Estimated by a model fitted to DFT

Task: estimate the ML-r²SCAN+rVV10 result for ZrH2(101) (I4/mmm) on top of SiO2(10-10) (P3221) (remark: this method failed a lab check: work of separation).
Answer: work per unit area to separate the interface into two free surfaces 2.45 J/m2

Q: What does ML-r²SCAN+rVV10 give for the W-terminated W2B(001) (CuAl2 type)/CuZn(110) interface (remark: this method has passed no lab check, and failed one on pairs that react)?
A: The reversible work per unit area to separate the interface into two free surfaces is 3.99 J/m2.

Q: What does ML-r²SCAN+rVV10 give for SrSb2O6(11-20) (P-31m) on top of LiRhO2(0001) (R-3m)?
A: The work per unit area to separate the interface into two free surfaces is 1.09 J/m2.

Task: estimate the ML-r²SCAN+rVV10 result for P-3m1 NiTe2(0001) on Pnma SrIn2O4(001) (remark: this method failed a lab check: work of separation).
Answer: work per unit area to separate the interface into two free surfaces 0.66 J/m2